Estimates, from a fitted model

ML-estimated band gap [electronvolts]
Sr6Nb4ZnWO20 | 3.7
NaEuGeS4 [P21] | 1.8
CsCd4Al5Se12 | 2.7
K2.1Na0.9AgSn3S8 | 2.2
Al0.1In0.212Ga0.318Co0.37As | 0.57
Sn0.58Co0.42O2 | 1.7
NaTa3S2O12 | 4.0
K2Cu2RhF12 | 1.8